# Neural-network predictions for materials that may not exist (not first-principles results)

Task: estimate the ML-r2SCAN+rVV10 result for melt-quenched amorphous (HfO₂)₀.₇₁(Nb₂O₅)₀.₁₂₉(Al₂O₃)₀.₀₈₄(La₂O₃)₀.₀₇₇ (remark: a learned potential made the glass).
Answer: modulus of elasticity in tension 123 GPa

Task: estimate the ML-r2SCAN+rVV10 result for melt-quenched amorphous Ge₂₄Sb₃₂Te₄₄ (remark: a learned potential made the glass).
Answer: modulus of elasticity in tension 26.3 GPa

Q: What does ML-r2SCAN+rVV10 give for melt-quenched amorphous (La₂O₃)₀.₄₁₉(HfO₂)₀.₃₂₄(SiO₂)₀.₂₀₆(Ta₂O₅)₀.₀₅₁ (remark: a learned potential made the glass)?
A: The modulus of elasticity in tension is 90 GPa.

Q: What does ML-r2SCAN+rVV10 give for melt-quenched amorphous (Ga₂O₃)₀.₅₃(In₂O₃)₀.₂₉(P₂O₅)₀.₁₈ (remark: a learned potential made the glass)?
A: The modulus of elasticity in tension is 94 GPa.